Estimates for ideal, clean interfaces

I4/m Nb4N5(100) on Fm-3m YSb(100) by ML-predicted r²SCAN+rVV10 → work per unit area to separate the interface into two free surfaces 1.41 J m-2
rhombohedral CdCN2(01-12) with a hexagonal Ru(10-10) overlayer by ML-predicted r²SCAN+rVV10 (remark: this method failed a lab check: work of separation) → work per unit area to separate the interface into two free surfaces 1.46 J m-2
hexagonal YGa2(10-11) with a tetragonal MoSi2(101) overlayer by ML-predicted r²SCAN+rVV10 → work per unit area to separate the interface into two free surfaces 2.36 J m-2
t-HfO2(001) with a cubic ZrB12(110) overlayer by ML-predicted r²SCAN+rVV10 (remark: this method failed a lab check: work of separation) → work per unit area to separate the interface into two free surfaces 2.01 J m-2
rhombohedral KErS2(10-14) with a B2 TbZn(110) overlayer by ML-predicted r²SCAN+rVV10 (remark: this method failed a lab check: work of separation) → work per unit area to separate the interface into two free surfaces 1.27 J m-2
Fm-3m K2PdCl6(110) on P-3m1 CaMg2N2(0001) by ML-predicted r²SCAN+rVV10 → work per unit area to separate the interface into two free surfaces 1.17 J m-2
R-3m Bi(0001) on R-3m KHoS2(0001) by ML-predicted r²SCAN+rVV10 (remark: this method failed a lab check: work of separation) → work per unit area to separate the interface into two free surfaces 0.24 J m-2
tetragonal NbP(001) with a CsCl-type ErMg(100) overlayer by ML-predicted r²SCAN+rVV10 → work per unit area to separate the interface into two free surfaces 3.33 J m-2
face-centered cubic Ni(100) with a cubic SrTl(111) overlayer by ML-predicted r²SCAN+rVV10 → work per unit area to separate the interface into two free surfaces 2.44 J m-2
Cu3Au(111) on Mo2N(101) (anti-anatase structure) by ML-predicted r²SCAN+rVV10 (remark: this method has passed no lab check, and failed one on pairs that react) → reversible work per unit area to separate the interface into two free surfaces 2.75 J m-2
hexagonal Nb2GaC(0001) with a hexagonal Ta4AlC3(0001) overlayer by ML-predicted r²SCAN+rVV10 → work per unit area to separate the interface into two free surfaces 5.95 J m-2
trigonal MgI2(0001) with an α-Li2O(111) overlayer by ML-predicted r²SCAN+rVV10 → work per unit area to separate the interface into two free surfaces 0.2 J m-2
I4/mmm TiH2(112) on P42/mnm MoO2(101) by ML-predicted r²SCAN+rVV10 → work per unit area to separate the interface into two free surfaces 2.35 J m-2
hexagonal Zr5Si3(10-10) with a L21 Co2FeSi(110) overlayer by ML-predicted r²SCAN+rVV10 → work per unit area to separate the interface into two free surfaces 3.87 J m-2
P4/mbm Mo3B2(100) on P-3m1 BaMg2As2(10-11) by ML-predicted r²SCAN+rVV10 (remark: this method failed a lab check: work of separation) → work per unit area to separate the interface into two free surfaces 1.61 J m-2
λ-LaBO3(101) with a L12 Ni3Si(110) overlayer by ML-predicted r²SCAN+rVV10 (remark: this method failed a lab check: work of separation) → work per unit area to separate the interface into two free surfaces 1.53 J m-2
B1 NaI(100) with a trigonal Ta2C(0001) overlayer by ML-predicted r²SCAN+rVV10 (remark: this method failed a lab check: work of separation) → work per unit area to separate the interface into two free surfaces 0.57 J m-2
NaCl-type NdS(100) with a cubic ScAl3(100) overlayer by ML-predicted r²SCAN+rVV10 → work per unit area to separate the interface into two free surfaces 1.75 J m-2
F-43m BAs(111)A on P-3m1 CaCd2As2(0001) by ML-predicted r²SCAN+rVV10 → work per unit area to separate the interface into two free surfaces 0.49 J m-2
BaO-terminated BaTiO3(001) covered by Ir(111) by ML-predicted r²SCAN+rVV10 (remark: this method failed a lab check: a work of adhesion's change between two substrates) → reversible work per unit area to separate the interface into two free surfaces 0.96 J m-2
orthorhombic LaGaO3(110) with an orthorhombic Cu3Sn(100) overlayer by ML-predicted r²SCAN+rVV10 (remark: this method failed a lab check: work of separation) → work per unit area to separate the interface into two free surfaces 0.75 J m-2
P-3m1 Ta2C(10-10) on Pbcn V2C(010) by ML-predicted r²SCAN+rVV10 → work per unit area to separate the interface into two free surfaces 5.85 J m-2
orthorhombic Hf3AlN(001) with a hexagonal MoP(0001) overlayer by ML-predicted r²SCAN+rVV10 → work per unit area to separate the interface into two free surfaces 4.7 J m-2
monoclinic Cu6Sn5(001) with a fcc Cu(110) overlayer by ML-predicted r²SCAN+rVV10 → work per unit area to separate the interface into two free surfaces 2.71 J m-2
Ni2B(112) covered by Ni(001) by ML-predicted r²SCAN+rVV10 (remark: this method has passed no lab check, and failed one on pairs that react) → reversible work per unit area to separate the interface into two free surfaces 4.43 J m-2
monoclinic Sr2Ru3O10(100) with a rhombohedral Bi3Se4(0001) overlayer by ML-predicted r²SCAN+rVV10 → work per unit area to separate the interface into two free surfaces 0.28 J m-2
tetragonal Sr4As2O(001) with a monoclinic Cu6Sn5(100) overlayer by ML-predicted r²SCAN+rVV10 (remark: this method failed a lab check: work of separation) → work per unit area to separate the interface into two free surfaces 1.1 J m-2
rhombohedral NaScO2(10-14) with a TaN(11-20) (P-62m) overlayer by ML-predicted r²SCAN+rVV10 (remark: this method failed a lab check: work of separation) → work per unit area to separate the interface into two free surfaces 0.56 J m-2
trigonal SrGeTeO6(0001) with a delafossite PtCoO2(0001) overlayer by ML-predicted r²SCAN+rVV10 (remark: this method failed a lab check: work of separation) → work per unit area to separate the interface into two free surfaces 0.99 J m-2
orthorhombic CsPbBr3(010) with a Pu2C3-type Y2C3(100) overlayer by ML-predicted r²SCAN+rVV10 (remark: this method failed a lab check: work of separation) → work per unit area to separate the interface into two free surfaces 1.35 J m-2
cubic CuCl(110) with a fcc Cu(111) overlayer by ML-predicted r²SCAN+rVV10 (remark: this method failed a lab check: work of separation) → work per unit area to separate the interface into two free surfaces 1.19 J m-2
PbO(001) covered by Ti(0001) by ML-predicted r²SCAN+rVV10 (remark: this method failed a lab check: a work of adhesion's change between two substrates) → reversible work per unit area to separate the interface into two free surfaces 0.89 J m-2